Within ML-r2SCAN+rVV10, CuZn (110) bonded to SiC (101̄0) (4H type) (remark: this method failed a lab check) is found to have a work of interfacial separation per unit area of 2.66 J m-2.
Mo(110) on Sn-ended Zr2SnC(0001) (211 MAX structure) was studied in ML-r2SCAN+rVV10 (remark: this method failed a lab check), where its work of interfacial separation per unit area equals 3.55 J m-2.
Within ML-r2SCAN+rVV10, Al(001) on Sr-ended SrHfO3(101) (orthorhombic perovskite structure) (remark: this method failed a lab check) is found to have a work of interfacial separation per unit area of 1.20 J m-2.
Ag (001) bonded to ζ-Fe2N-structured W₂C (111) was studied in ML-r2SCAN+rVV10 (remark: this method failed a lab check), where its work of interfacial separation per unit area equals 2.46 J m-2.
Cu (111) bonded to SiO₂ (001) (α-cristobalite type) was studied in ML-r2SCAN+rVV10 (remark: this method failed a lab check), where its work of interfacial separation per unit area equals 1.62 J m-2.
Li(110) on TiO2(101) (rutile structure) was studied in ML-r2SCAN+rVV10 (remark: this method failed a lab check), where its work of interfacial separation per unit area equals 2.05 J m-2.
Within ML-r2SCAN+rVV10, Ir(001) on Ta-ended Ta2N(10−11) (ε-Fe2N structure) (remark: this method failed a lab check) is found to have a work of interfacial separation per unit area of 6.17 J m-2.
Bi (0001) bonded to Hf-ended orthorhombic perovskite-structured SrHfO₃ (010) was studied in ML-r2SCAN+rVV10 (remark: this method failed a lab check), where its work of interfacial separation per unit area equals 0.44 J m-2.
Cu (111) bonded to Pd-ended delafossite-structured PdCoO₂ (0001) was studied in ML-r2SCAN+rVV10 (remark: this method failed a lab check), where its work of interfacial separation per unit area equals 4.15 J m-2.
Within ML-r2SCAN+rVV10, CuZn(110) on LiNbO3(11−20) (lithium niobate structure) (remark: this method failed a lab check) is found to have a work of interfacial separation per unit area of 0.76 J m-2.
Ta (110) bonded to rock salt-structured SrO (001) was studied in ML-r2SCAN+rVV10 (remark: this method failed a lab check), where its work of interfacial separation per unit area equals 1.27 J m-2.
Pd (111) bonded to rhombohedral MoB2-structured MoB₂ (011̄2) was studied in ML-r2SCAN+rVV10 (remark: this method failed a lab check), where its work of interfacial separation per unit area equals 3.98 J m-2.
Within ML-r2SCAN+rVV10, Sr(111) on Ta3N5(011) (pseudobrookite structure) (remark: this method failed a lab check) is found to have a work of interfacial separation per unit area of 1.64 J m-2.
Within ML-r2SCAN+rVV10, Cu₃Au (111) bonded to Al-ended 312 MAX-structured Ti₃AlC₂ (0001) (remark: this method failed a lab check) is found to have a work of interfacial separation per unit area of 3.10 J m-2.
Within ML-r2SCAN+rVV10, Co(0001) on ZrSi(210) (FeB structure) (remark: this method failed a lab check) is found to have a work of interfacial separation per unit area of 3.51 J m-2.
Al (111) bonded to TiSi-ended Mn5Si3-structured Ti₅Si₃ (101̄1) was studied in ML-r2SCAN+rVV10 (remark: this method failed a lab check), where its work of interfacial separation per unit area equals 2.63 J m-2.
AgMg (110) bonded to Ta-ended CuAl2-structured Ta₂B (001) was studied in ML-r2SCAN+rVV10 (remark: this method failed a lab check), where its work of interfacial separation per unit area equals 2.98 J m-2.
Within ML-r2SCAN+rVV10, Ir (001) bonded to TaN-ended ε-Fe2N-structured Ta₂N (101̄1) (remark: this method failed a lab check) is found to have a work of interfacial separation per unit area of 4.43 J m-2.
Pd (111) bonded to bismite-structured Bi₂O₃ (010) was studied in ML-r2SCAN+rVV10 (remark: this method failed a lab check), where its work of interfacial separation per unit area equals 1.04 J m-2.
Ni (001) bonded to C40-structured TaSi₂ (0001) was studied in ML-r2SCAN+rVV10 (remark: this method failed a lab check), where its work of interfacial separation per unit area equals 5.14 J m-2.
TiN (001) bonded to monoclinic tungsten trioxide-structured WO₃ (001) was studied in ML-r2SCAN+rVV10 (remark: this method failed a lab check), where its work of interfacial separation per unit area equals 1.32 J m-2.
Within ML-r2SCAN+rVV10, Ba (110) bonded to rock salt-structured LiCl (001) (remark: this method failed a lab check) is found to have a work of interfacial separation per unit area of 0.22 J m-2.
Within ML-r2SCAN+rVV10, AgMg (110) bonded to lithium metasilicate-structured Li₂SiO₃ (100) (remark: this method failed a lab check) is found to have a work of interfacial separation per unit area of 0.47 J m-2.
TiN (001) bonded to α-MoB-structured MoB (110) was studied in ML-r2SCAN+rVV10 (remark: this method failed a lab check), where its work of interfacial separation per unit area equals 2.19 J m-2.
Pd (111) bonded to MnP-structured NiSi (210) was studied in ML-r2SCAN+rVV10 (remark: this method failed a lab check), where its work of interfacial separation per unit area equals 3.96 J m-2.
V (110) bonded to α-MoB-structured MoB (112) was studied in ML-r2SCAN+rVV10 (remark: this method failed a lab check), where its work of interfacial separation per unit area equals 5.30 J m-2.
Within ML-r2SCAN+rVV10, Pt(111) on TiO2(101) (anatase structure) (remark: this method failed a lab check) is found to have a work of interfacial separation per unit area of 0.83 J m-2.
Within ML-r2SCAN+rVV10, In (101) bonded to tugarinovite-structured MoO₂ (100) (remark: this method failed a lab check) is found to have a work of interfacial separation per unit area of 0.90 J m-2.
Within ML-r2SCAN+rVV10, CoAl (110) bonded to matlockite-structured LaOCl (001) (remark: this method failed a lab check) is found to have a work of interfacial separation per unit area of 0.35 J m-2.
Within ML-r2SCAN+rVV10, Cr (110) bonded to delafossite-structured PdCoO₂ (011̄2) (remark: this method failed a lab check) is found to have a work of interfacial separation per unit area of 3.45 J m-2.
Hf (0001) bonded to TiO₂ (101) (anatase type) was studied in ML-r2SCAN+rVV10 (remark: this method failed a lab check), where its work of interfacial separation per unit area equals 2.61 J m-2.
Os (0001) bonded to TiO2-ended cubic perovskite-structured SrTiO₃ (001) was studied in ML-r2SCAN+rVV10 (remark: this method failed a lab check), where its work of interfacial separation per unit area equals 1.76 J m-2.